Surrogate-model predictions for known or invented materials:

With ML-r2SCAN+rVV10, we obtain for P42/mnm V8N(100) on Fm-3m CaS(100) (remark: this method failed a lab check) a work of separation of 1.48 J/m2. Calculations on the tetragonal BaCu2O2 (001)/cubic BaO (100) interface with ML-r2SCAN+rVV10 (remark: this method failed a lab check) yield a work of separation of 1.52 J/m2. With ML-r2SCAN+rVV10, we obtain for the trigonal GeO2 (10-10)/tetragonal TeO2 (101) interface (remark: this method failed a lab check) a work of separation of 1.60 J/m2. Calculations on P63/mcm Ti5Si3(0001) on I4/mmm TaNi2(110) with ML-r2SCAN+rVV10 (remark: this method failed a lab check) yield a work of separation of 4.23 J/m2.